Machine-learning estimates, not calculations

estimated r2SCAN+rVV10 gives Pnma SrCaSi(001) on a R3̄c calcium carbonate (101̄4) substrate an ideal work of separation (W_sep) of 0.86 J/m².